formula & space group & functional & remark & result \\
\hline
bilayer ZrS & - & ML-r2SCAN+rVV10 & this method failed a lab check & work of separation 0.480 J/m² \\
Sr$_{2}$VCl$_{6}$ & P2$_{1}$/c & ML-r2SCAN & - & electronic permittivity by r2SCAN 3.05 \\
Mg$_{2}$PbGeP$_{4}$ & I$\bar{4}$ & ML-r2SCAN & - & hole mass 0.64 m_e \\
Tl3Sr(AsO4)2 & C2/m & ML-r2SCAN & - & predicted band gap 0.99 eV \\